Surrogate-model predictions

estimated HSE gives the Be_i–C_i complex in elemental silicon an Eb for Be_i[0] + C_i[0] ⇌ (Be_i–C_i)[0] (> 0 is attractive) of 2.11 eV. ML-predicted HSE predicts that Y on Hf's site next to interstitial Cr in monoclinic HfO2 (P21/c) (remark: shallow levels aren't counted) has a (+/2+) charge transition level above the VBM of 2.39 eV. estimated HSE predicts that the Pt_C–Li_i complex in diamond (carbon) has an Eb for Fermi energy at mid-gap (> 0 is attractive) of 2.37 eV. ML-estimated HSE predicts that the O_Si–Cl_i complex in 4H-carborundum (remark: shallow levels aren't counted) has a (0/+) charge transition level above the VBM of 1.95 eV. estimated r²SCAN predicts that diffusion of interstitial tantalum in zinc monoselenide (5+ charge state) has a migration barrier of 1.99 eV. ML-predicted HSE gives the Mg_Mo–Re_Mo complex in 2H-molybdenum(IV) sulfide (P6_3/mmc, no. 194) (remark: shallow levels aren't counted) a (-/0) charge transition level above the VBM of 0.18 eV. estimated r²SCAN gives diffusion of interstitial silicon in zincblende boron monoarsenide (F-43m, no. 216) (neutral charge state) a migration barrier of 1.28 eV. estimated HSE gives interstitial C next to interstitial K in α-quartz SiO2 (P3221) (remark: shallow levels aren't counted) a (0/+) charge transition level below the CBM of 3.61 eV. estimated HSE gives the B_Sc–H_i complex in cubic scandium(III) oxide an Eb for B_Sc[+] + H_i[+] ⇌ (B_Sc–H_i)[2+] (> 0 is attractive) of 0.73 eV. ML-estimated HSE gives the N_P–Sn_In complex in indium monophosphide (remark: shallow levels aren't counted) a (0/+) charge transition level below the CBM of 0.09 eV. surrogate HSE gives the Ba_B–Zr_B complex in h-boron nitride (P6_3/mmc, no. 194) an Eb for Fermi energy at the conduction band edge (> 0 is attractive) of 0.42 eV. ML-estimated r²SCAN gives diffusion of interstitial manganese in rhombohedral lanthanum aluminum oxide (R-3c, no. 167) (2+ charge state) a migration barrier of 1.55 eV.